Q: What does ML-HSE06 + spin-orbit coupling give for the In0.5Al0.5As0.8125Sb0.1875–In0.125Al0.875As heterointerface grown on InP(001) (remark: this method failed a lab check)?
A: The hole barrier from the first layer into the second is 0.36 eV.

Q: What does ML-r²SCAN give for B3LiN6Na2Y2 in P-1, #2?
A: The electronic permittivity is 4.21.

Task: estimate the ML-r2SCAN+rVV10 result for non-crystalline Si0.63Al0.23B0.14OxNy (N/(N+O) = 0.42) (remark: a learned potential made the glass).
Answer: formation energy -2.08 eV/atom

Q: What does ML-r²SCAN give for Na2SrMgV2O8 in C2/c?
A: The bulk modulus is 77 GPa.

Task: estimate the ML-r²SCAN result for Li2CaZnAl2N4 in Pc.
Answer: predicted band gap 3.27 eV

Q: What does ML-r²SCAN give for IrO6RbSr2 in P2_1/c, #14?
A: The formation energy is -1.85 eV/atom.

Q: What does ML-PBE0 give for BaBeO2 in Cmce, #64?
A: The electronic permittivity is 3.29.

Q: What does ML-r2SCAN+rVV10 give for BeF2 (beryllium difluoride) in R-3m, #166?
A: The hole mass is 5.2 m_e.

Task: estimate the ML-r²SCAN result for CeGeNNi2 in Cmcm, #63.
Answer: predicted band gap 0.00 eV

Task: estimate the ML-r²SCAN result for Sr3Mg4Ti2Ga4Au7 in Pmmn.
Answer: predicted band gap 0.00 eV

Task: estimate the ML-r²SCAN result for Cl6ReSn in R3, #146.
Answer: electronic permittivity by r2SCAN 4.41

Task: estimate the ML-r2SCAN+rVV10 result for amorphous Hf79Lu21 oxynitride with 40% N (remark: a learned potential made the glass).
Answer: Young's modulus 154 GPa

Q: What does ML-r2SCAN+rVV10 with HSE06 band edges give for F-43m ZnS(111)A on F-43m BP(100), fit 4?
A: The valence offset (film less substrate) is -1.62 eV.

Q: What does ML-r²SCAN give for BaMg(TeO3)2 in Pnma?
A: The hole mass is 2.07 m_e.

Q: What does ML-PBEsol give for Pt3Sc5 (11-22) in P6_3/mcm, #193?
A: The work function is 3.52 eV.

Task: estimate the ML-r2SCAN+rVV10 result for non-crystalline Ge0.58Sn0.42O2 (remark: a learned potential made the glass).
Answer: density 5.04 g/cm³

Q: What does ML-r2SCAN+rVV10 give for the Sr3P2O8(0001)/Cu2CdSiSe4(010) interface (remark: this method failed a lab check)?
A: The work of separation is 0.32 J/m².

Q: What does ML-r²SCAN give for non-crystalline Si0.47Sc0.27Al0.14La0.12OxNy (N/(N+O) = 0.21) (remark: a learned potential made the glass)?
A: The formation energy is -2.84 eV/atom.

Task: estimate the ML-HSE06 result for the (100) surface of Ba2GaO3F in P4/nmm (from the bulk band edges).
Answer: ionization energy 4.48 eV

Task: estimate the ML-r2SCAN+rVV10 with HSE06 band edges result for Rh(110) deposited on CaI2(0001) (remark: this method failed a lab check).
Answer: electron barrier 1.32 eV

Q: What does ML-r2SCAN+rVV10 with HSE06 band edges give for a Sb-on-Sn substitution in AsMgPSn in I2_12_12_1, #24 (remark: further charges may be stable)?
A: The transition level above valence band (+1/0) is 1.38 eV.

Task: estimate the ML-r²SCAN result for Rh4Ti3V in I4/mmm, #139.
Answer: predicted band gap 0.00 eV

Task: estimate the ML model of the study of a defect (r2SCAN, against HSE06's band edges) result for H in an interstitial position in MgB7 (magnesium heptaboride) in Imma, #74 (remark: further charges may be stable).
Answer: defect's formation energy in mid-gap, under the growth that favours it 1.02 eV

Task: estimate the ML-r²SCAN result for MgZn6Zr in Amm2, #38.
Answer: formation energy -0.16 eV/atom

Q: What does ML-r²SCAN give for KCdBr3 in I213?
A: The bulk modulus is 17.3 GPa.

Q: What does ML-r²SCAN give for Nb2Se/AlN(0001)?
A: The interface energy is 1.82 J/m².

Q: What does ML-r2SCAN, quasi-harmonic to first order give for SnHfO4 in P2/c?
A: The mean linear thermal expansion at 300 K by r2SCAN is 3.8 10⁻⁶/K.

Q: What does ML-PBE0 give for B2Ga2H2O18P4Rb2 in P1, #1 (remark: without LO-TO splitting)?
A: The highest zone-center phonon frequency is 3352 cm-1.

Q: What does ML-r2SCAN+D4 give for GeMg3N4Sr in I4_1/a, #88?
A: The formation energy is -0.93 eV/atom.

Q: What does ML-r2SCAN+rVV10 with HSE06 band edges give for PbSb2O6(11-20) on top of hexagonal MoTe2(0001)?
A: The valence offset (film less substrate) is -2.01 eV.

Q: What does ML-r²SCAN give for amorphous Si37Ta37Mg26 oxynitride with 40% N (remark: a learned potential made the glass)?
A: The formation energy is -2.12 eV/atom.

Q: What does ML-r2SCAN+rVV10 give for Ca2P3Zn2 in C2/m, #12?
A: The hole mass is 0.44 m_e.